ML estimates for materials that may not exist.

When Ru4AuSn5 (P4/mmm) is calculated with ML-r2SCAN meta-GGA, the Drude plasma energy (maximum over directions) is 4.67 eV.
We ran ML-r2SCAN meta-GGA on RhNiSn4 (P4/mmm) and found that its Drude plasma energy (maximum over directions) is 5.56 eV.
When CaCo2In (P63/mmc) is calculated with ML-r2SCAN meta-GGA, the Drude plasma energy (maximum over directions) is 5.01 eV.
We ran ML-r2SCAN meta-GGA on PdOs6 (R-3m) and found that its Drude plasma energy (maximum over directions) is 7.35 eV.